Formula & Symmetry & Case & Method & Remark & Result \\
\hline
non-crystalline Ge-Te-In (35 at.% Te and 25 at.% In, balance Ge) & - & - & ML-r2SCAN+rVV10 & a learned potential made the glass & Young modulus 40 GPa \\
Im-3m Cs(110) on Fdd2 Au2O3(100) & - & - & ML-r2SCAN+rVV10 & this method failed a lab check & ideal work of separation (W_sep) 2.5 J m⁻² \\
KNa2AlF6 & R3 & - & ML-HSE & - & estimated energy band gap 9.1 eV \\
SrMoCoP2 & I-4m2 & - & ML-r²SCAN & - & shear modulus 40 GPa \\
non-crystalline Te-As (21 at.% As, balance Te) & - & - & ML-r2SCAN+D3 & a learned potential made the glass & ΔEf 0.1 eV per atom \\
BiSmO2F2 & P-4m2, no. 115 & Bi_Sm–Sm_Bi double antisite, charge: 0 & ML-r²SCAN & - & site-exchange energy for two neighboring atoms 0.0 eV \\
AuRbSe & Cmcm, no. 63 & N_Se defect & ML-HSE & further charges may be stable & ε(−/0) − Ev 1.8 eV \\
ZrSi2/CdSe(0001) metal-semiconductor junction & - & - & ML-r²SCAN & - & interface energy E_int -0.7 J m⁻² \\
Nd2Te3O12 & C2/c, no. 15 & Br_O defect & ML-r2SCAN with HSE06 band edges & further charges may be stable; 4f levels left out & ε(0/+) − Ev 2.8 eV \\
Rh2Mo(310) & I4/mmm, no. 139 & - & ML-GGA-PBEsol & - & work function 4.6 eV \\
WIr3/Cd2SeTe(110) metal-semiconductor junction & - & - & ML-r2SCAN with HSE06 band edges & this method failed a lab check & Ec − EF at the interface -0.3 eV \\
V3Co4In & P4/mmm & - & ML-r²SCAN & - & ħω_p 2.6 eV \\
ZnC3N4(30-31) & P63/mmc, no. 194 & - & ML-RPBE & - & adsorption energy of atomic hydrogen at the GGA-RPBE level 0.7 eV \\
cubic Th(111)/orthorhombic Zn2SnO4(101) [spinel (111)] Schottky contact & - & - & ML-r2SCAN+rVV10 with HSE06 band edges & this method failed a lab check & Ec − EF at the interface -0.3 eV \\
P4mm BaTiO3(100) on Fdd2 Sr3As4(110) & - & - & ML-r2SCAN+rVV10 with HSE06 band edges & - & ΔEv (BaTiO3 relative to Sr3As4) -2.9 eV \\
SnBe2SiP4 & I-4, no. 82 & - & ML-r²SCAN & - & hole mass 0.4 m_0 \\
hexagonal perovskite Nb4Ba5O15 & - & - & ML-r²SCAN & - & εs 62 \\
orthorhombic Sc2S3(001) grown on rhombohedral AgInO2(01-12), lattice match 2 & - & - & ML-r2SCAN+rVV10 & this method failed a lab check & ideal work of separation (W_sep) 0.9 J m⁻² \\
sanmartinite (WZnO4) & - & H_i defect & ML-r2SCAN with HSE06 band edges & further charges may be stable & ε(0/+) − Ev 3.9 eV \\
SeTi2O & P1, no. 1 & - & ML-r²SCAN & - & ρ(300 K) 120 micro-ohm cm \\
non-crystalline SiBON (38.6 at.% Si, 2.5 at.% B, 15.3 at.% O and 43.6 at.% N) & - & - & ML-r2SCAN+rVV10 & a learned potential made the glass & Young modulus 212 GPa \\
Sc16Ge15MoO56 & C2/m, no. 12 & V_O^0 defect, O-rich & ML-r²SCAN & - & ΔEf 4.3 eV \\
non-crystalline tantalum lanthanum phosphorus oxide (La/(Ta+La+P) = 0.36, P/(Ta+La+P) = 0.07) & - & - & ML-r2SCAN+rVV10 & a learned potential made the glass & density ρ 7.0 g/cm³ \\
Al6Mg2O11 & Pnnm, no. 58 & magnesium diffusion via vacancies, ion charge: 2, path: the easiest & ML-HSE06 on a learned potential's paths & - & migration barrier Em 1.2 eV \\
CaGe/GaSb(001) metal-semiconductor junction & - & - & ML-r2SCAN with HSE06 band edges & this method failed a lab check & Ec − EF at the interface 0.1 eV \\
Zn2K2Cs2O3 & C2/c, no. 15 & - & ML-r2SCAN+U & - & bulk modulus B 21 GPa \\
Sn2Zn3Ca5O12 & R-3m, no. 166 & - & ML-HSE & - & estimated energy band gap 3.5 eV \\
ReAlTi2O5 & Ibam, no. 72 & - & ML-PBE0 & - & estimated energy band gap 1.6 eV \\
Ru solute in Au at 700 K & - & - & ML-r²SCAN & - & segregation free energy at grain boundaries (ΔF_seg) -0.1 eV \\
Mo3Ta2 & R-3m, no. 166 & - & ML-r²SCAN & - & formation energy -0.2 eV per atom \\
RuLaSi & I41md, no. 109 & - & ML-r²SCAN & - & ρ(300 K) 101 micro-ohm cm \\
TiTe2 contact to ML SnO & - & - & ML-r2SCAN+rVV10 with HSE06 band edges & this method failed a lab check & Ec − EF at the interface 2.7 eV \\